Machine-learning estimates, not calculations

## P42/mnm TaO2(110) on P212121 BaGeO3(001)
ML-predicted r2SCAN+rVV10 results
remark: this method failed a lab check: work of separation
interfacial work of separation: 1.03 J m⁻²

## tetragonal MoO$_2$(001) with an Au(111) overlayer
ML-predicted r2SCAN+rVV10 results
interfacial work of separation: 1.45 J m⁻²

## Cu$_2$SiSe$_3$(010) with a KPrO$_2$(10$\bar{1}$4) overlayer
ML-predicted r2SCAN+rVV10 results
interfacial work of separation: 0.78 J m⁻²

## Ti$_2$Se(100) with a Cu$_2$GeTe$_3$(010) overlayer
ML-predicted r2SCAN+rVV10 results
interfacial work of separation: 2.24 J m⁻²

## Fm-3m VN(100) on P-3m1 Ta2C(01-11)
ML-predicted r2SCAN+rVV10 results
interfacial work of separation: 3.47 J m⁻²

## CuAlSe$_2$(110) with an YP(100) overlayer
ML-predicted r2SCAN+rVV10 results
remark: this method failed a lab check: work of separation
interfacial work of separation: 0.94 J m⁻²

## CaF$_2$(110) with an ilmenite-type CaSnO$_3$(01$\bar{1}$2) overlayer
ML-predicted r2SCAN+rVV10 results
interfacial work of separation: 1.08 J m⁻²

## Rb$_2$S$_3$(010) with a fcc Co(100) overlayer
ML-predicted r2SCAN+rVV10 results
remark: this method failed a lab check: work of separation
interfacial work of separation: 2.49 J m⁻²

## Al(001) coating on Sc-ended ScB$_2$(11$\bar{2}$1)
ML-predicted r2SCAN+rVV10 results
remark: this method has passed no lab check, and failed one on pairs that react
interfacial work of separation: 2.09 J m⁻²

## LaPt$_2$(110) with a CoGe$_2$(201) overlayer
ML-predicted r2SCAN+rVV10 results
interfacial work of separation: 2.71 J m⁻²

## Pt$_2$Si(101) with a Mo(110) overlayer
ML-predicted r2SCAN+rVV10 results
interfacial work of separation: 3.85 J m⁻²

## HfSi(210) with a V$_3$Si(100) overlayer
ML-predicted r2SCAN+rVV10 results
interfacial work of separation: 3.27 J m⁻²

## NbPd$_3$(112) with a Ni$_3$S$_2$(21$\bar{3}$1) overlayer
ML-predicted r2SCAN+rVV10 results
interfacial work of separation: 2.08 J m⁻²

## Ag(100) with a Ni$_3$S$_2$(01$\bar{1}$2) overlayer
ML-predicted r2SCAN+rVV10 results
interfacial work of separation: 1.91 J m⁻²

## In(101) with a CrB(010) overlayer
ML-predicted r2SCAN+rVV10 results
interfacial work of separation: 3.14 J m⁻²

## ZnWO$_4$(110) with a MoSe$_2$(0001) overlayer
ML-predicted r2SCAN+rVV10 results
interfacial work of separation: 0.44 J m⁻²